Estimates from a network trained on simulations for known or invented materials (not simulated directly).

Calculations on K2SrV4O12 (P4/nbm, no. 125) with ML-HSE06 yield an electronic dielectric constant of 2.99.